# Properties predicted by machine learning for possibly hypothetical materials (not calculations)

Compound; Symmetry; System; Functional; Electron effective mass m* [m_0]
LiMnGeO₄; Imma; -; ML-r²SCAN+U; 1.82
AgBiSe₂; P4₁2₁2; carriers: electrons; ML-HSE06 with spin-orbit coupling where it matters; 0.29
C₈H₂₀Br₂N₂; P2₁/c; -; ML-r²SCAN+rVV10; 1.12
La3O3N; P21/m; -; ML-r²SCAN; 0.75
Li₂IrF₆; I4₁; -; ML-r²SCAN; 25.6
K₂Ra(CO₃)₂; R3̄m; -; ML-r²SCAN; 0.62
Sr3Se4O11; P-1; -; ML-r²SCAN; 4.2
C₇H₁₀O₆; P2₁; -; ML-r²SCAN+rVV10; 7.5